Q: What does ML-r2SCAN+rVV10 with HSE06 band edges give for Ni on Cu's site in CuGaTe2 (space group I-42d) (remark: further charges may be stable)?
A: The transition level above valence band (0/-1) is 0.95 eV.

Task: estimate the ML-r2SCAN with HSE06's shift result for glassy Hf₀.₉₆Al₀.₀₄O₁.₉₈ (remark: a learned potential made the glass; this method failed a lab check).
Answer: predicted Tauc gap 5.48 eV

Q: What does ML-DFT-r2SCAN give for glassy Mg₀.₅₈Si₀.₄₂OxNy (N/(N+O) = 0.2) (remark: a learned potential made the glass)?
A: The formation energy is -2.52 eV/atom.

Task: estimate the ML-r2SCAN+rVV10 with HSE06 band edges result for monolayer BiOCl on Os(0001) (remark: this method failed a lab check).
Answer: electron barrier -0.11 eV

Task: estimate the ML-DFT-r2SCAN result for the (010) surface plane of Mn₃Rh₂Te (space group Cmcm, #63).
Answer: surface energy 0.66 J/m2

Q: What does ML-DFT-r2SCAN give for the (112̄0) surface plane of IrSnSrZn (space group R3m, #160)?
A: The work function is 3.61 eV.

Q: What does ML-DFT-r2SCAN give for Au₃Cu₄SbSrZr₄ (space group P4̄m2, #115)?
A: The plasma frequency is 2.54 eV.

Task: estimate the ML-DFT-r2SCAN result for the amorphous SiO₂/HfO₂ interface modified by an oxide layer of 75 at.% Cs and 25 at.% Dy on a cation basis (remark: a learned potential made the glass; this method failed a lab check; the HfO2 is largely crystalline).
Answer: threshold shift -1.769 V

Q: What does ML-DFT-r2SCAN give for the amorphous SiO₂/HfO₂ interface modified by an oxide layer of 75 at.% Ta and 25 at.% Pb on a cation basis (remark: a learned potential made the glass; this method failed a lab check; the HfO2 is largely crystalline)?
A: The threshold shift is -0.377 V.

Task: estimate the ML-DFT-r2SCAN result for CuRhScZn (space group F4̄3m, #216).
Answer: formation energy -0.51 eV/atom

Task: estimate the ML-DFT-r2SCAN result for Hf12Mg3Ta2Ga4Pd9 (space group P4).
Answer: bulk modulus 138 GPa

Task: estimate the ML-DFT-r2SCAN result for Ba5P4 (space group Cmce).
Answer: mean lattice thermal conductivity with one isotope of each element at 300 K by the Boltzmann equation in r2SCAN 1.15 W/(m K)